About these data: all values are estimated by a machine-learned model of the named method and are neither calculated nor measured. Some random noise has been added.

The film-substrate work of separation (including relaxation, with the impurity remaining on the surface where it is more stable) that estimated r²SCAN assigns to ZrO2(001) (baddeleyite type) covered first with an amount of sulfur equivalent to 0.13 ML and then with Ni(111) (remark: not checked against measurements) is 0.6 J m-2.
Using estimated r²SCAN, we find that the relaxed work of separation for the Ru(0001)/Ti-terminated tetragonal perovskite-type PbTiO3(100) interface after the addition of 3.1e14 atoms/cm² of hydrogen (remark: not checked against measurements) is 1.03 J m-2.
For the Cu(001)-on-TiSi-terminated Mn5Si3-type Ti5Si3(10-11) interface carrying chlorine at 9.0 atoms per nm² (remark: this method has passed no lab check, and failed one on pairs that react), the relaxed separation work expected from estimated r²SCAN+rVV10 is 0.7 J m-2.
Applied to the Os(0001)/ZrO2-terminated cubic perovskite-type BaZrO3(001) interface after the addition of carbon at an areal density of 11.4 nm^-2 (remark: this method failed a lab check: a work of adhesion's change between two substrates), estimated r²SCAN+rVV10 gives the relaxed work of separation as 1.7 J m-2.
Using estimated r²SCAN+rVV10, we find that the relaxed interfacial work of separation for an overlayer of Sn(100) on rock salt-type NbN(001) with an amount of boron equivalent to 0.20 ML at the buried interface (remark: this method has passed no lab check, and failed one on pairs that react) is 1.5 J m-2.
